Machine-learning estimates, not calculations

I41/amd ScPO4(100) on I4/mmm Sm2O2Te(101) by ML-estimated r2SCAN+rVV10 → work of separation 0.9 J/m²
tetragonal Zr2Ni (110) grown on cubic ZrB12 (111) by ML-estimated r2SCAN+rVV10 → work of separation 6.9 J/m²
P6422 TaSi2(10-11) on P41212 TeO2(100) by ML-estimated r2SCAN+rVV10 (remark: this method failed a lab check: work of separation) → work of separation 1.5 J/m²
monoclinic HfSe3 (101) grown on cubic Mg2Ge (111) by ML-estimated r2SCAN+rVV10 → work of separation 0.9 J/m²
cubic PbTe (100) grown on tetragonal ThOS (001) by ML-estimated r2SCAN+rVV10 → work of separation 0.4 J/m²
Co(0001) on Ta2Si(112) (CuAl2 structure) by ML-estimated r2SCAN+rVV10 (remark: this method has passed no lab check, and failed one on pairs that react) → work of separation 4.4 J/m²
tetragonal HgCdTe2 (001) [zincblende (100)] grown on tetragonal CoF2 (100) by ML-estimated r2SCAN+rVV10 → work of separation 0.4 J/m²
hexagonal Tm (0001) grown on tetragonal NbIr (100) by ML-estimated r2SCAN+rVV10 → work of separation 4.5 J/m²
Ca (111) on top of Ta-ended TaN (0001) (tungsten carbide type) by ML-estimated r2SCAN+rVV10 (remark: this method has passed no lab check, and failed one on pairs that react) → work of separation 2.6 J/m²
trigonal TiSe2 (0001) grown on orthorhombic TlF3 (010) by ML-estimated r2SCAN+rVV10 (remark: this method failed a lab check: work of separation) → work of separation 0.4 J/m²
P-43m Cu3TaTe4(100) on I-4 ZnAl2Te4(100) by ML-estimated r2SCAN+rVV10 → work of separation 0.4 J/m²
rhombohedral Y2C (0001) grown on rhombohedral Bi2Te3 (0001) by ML-estimated r2SCAN+rVV10 (remark: this method failed a lab check: work of separation) → work of separation 2 J/m²
orthorhombic TaIrTe4 (001) grown on orthorhombic CuSbS2 (001) by ML-estimated r2SCAN+rVV10 (remark: this method failed a lab check: work of separation) → work of separation 0.4 J/m²
rhombohedral NaTlO2 (10-14) grown on cubic SiC2N4 (100) by ML-estimated r2SCAN+rVV10 → work of separation 0.5 J/m²
tetragonal Ti2N (110) grown on tetragonal Rb2HgO2 (110) by ML-estimated r2SCAN+rVV10 (remark: this method failed a lab check: work of separation) → work of separation 2.1 J/m²
orthorhombic NiSb2 (101) grown on orthorhombic Cu2SnTe3 (010) by ML-estimated r2SCAN+rVV10 → work of separation 0.8 J/m²